Estimated by a model fitted to DFT

ML-estimated r²SCAN+rVV10 gives a C2/m Pt3Si(110)/Fm-3m NaCl(100) junction (remark: this method failed a lab check: work of separation) a work of interfacial separation of 0.5 J m⁻². ML-estimated r²SCAN+rVV10 gives Fm-3m TiC(100) on Pnnm NiSb2(010) a work of interfacial separation of 1 J m⁻². ML-estimated r²SCAN+rVV10 gives a Pm-3m PrMg(110)/F-43m DyNiSb(110) junction (remark: this method failed a lab check: work of separation) a work of interfacial separation of 2 J m⁻². ML-estimated r²SCAN+rVV10 gives the Li(110)–baddeleyite-type HfO2(111) interface (remark: this method failed a lab check: a work of adhesion's change between two substrates) a work of separation (WoS) of 1.2 J m⁻².